Output of a DFT surrogate for materials that may not exist

crystal; symmetry; theory; energy offset between the first and second valence bands [eV]
SrRb2Br4; C2/m, no. 12; ML-r²SCAN+rVV10; 0.02
Ca3SiH2; Cmcm, no. 63; ML-DFT-r2SCAN; 0.08
Rb3LiCd2H8; P-3m1, no. 164; ML-DFT-r2SCAN; 0.17
Ce2Te7O17Cl2; P2/c, no. 13; ML-DFT-r2SCAN; 0.01
B20H20O6; P-6; ML-r²SCAN+rVV10; 0.00
Cs2CuBr7; I4/mmm, no. 139; ML-r²SCAN+rVV10; 0.00
CdS2Cl; P21/c; ML-r²SCAN+rVV10; 0.04
Sr2PtTiO6; C2/m, no. 12; ML-DFT-r2SCAN; 0.01
Rb3ScF6; P21/c; ML-DFT-r2SCAN; 0.00
Ag3Zn2F7; I4/mmm, no. 139; ML-DFT-r2SCAN; 0.00
Cs3I2Br; P-3m1, no. 164; ML-r²SCAN+rVV10; 0.00
BaSb2O4; P1, no. 1; ML-r²SCAN+rVV10; 0.33
Sr21UNb7P21Pb2O12; Pnma; ML-r²SCAN+rVV10; 0.00
RbYPb8O8; P4/mcc, no. 124; ML-DFT-r2SCAN; 0.08
BInTa2O8; P-3m1, no. 164; ML-r²SCAN+U; 0.03
MgZr(PO4)2; C2/m, no. 12; ML-DFT-r2SCAN; 0.34
CaPbSi2O7; C2, no. 5; ML-DFT-r2SCAN; 0.13
Li10MgCuH4O8; P-1; ML-DFT-r2SCAN; 0.30
TlHCO2; Pnna; ML-r²SCAN+rVV10; 0.00
C8H12ZnN10O2; Cc, no. 9; ML-r²SCAN+rVV10; 0.00
PbCr(AsO4)2; C2/c; ML-DFT-r2SCAN; 0.05
Ca3GaRhO6; R-3c; ML-DFT-r2SCAN; 0.00
TiMnH6N2O2F8; P-1, no. 2; ML-r²SCAN+rVV10; 0.02
Sc3Ge2B2BrO11; P-1, no. 2; ML-DFT-r2SCAN; 0.01
Cs4U3Mo3O20; P1; ML-DFT-r2SCAN; 0.05
CsNa4GaO4; Pbca, no. 61; ML-DFT-r2SCAN; 0.00
RbTlGa2Cl8; P-3, no. 147; ML-r²SCAN+rVV10; 0.11
Ag5BiBr6; C2/m, no. 12; ML-r²SCAN+rVV10; 0.17
B15H16F3NO4; P-1; ML-r²SCAN+rVV10; 0.02
Na2HfSnSe4; P2/m, no. 10; ML-r²SCAN+rVV10; 1.39
SbAsO5; Imm2, no. 44; ML-DFT-r2SCAN; 0.20
NaLaHgF6; P3; ML-DFT-r2SCAN; 0.00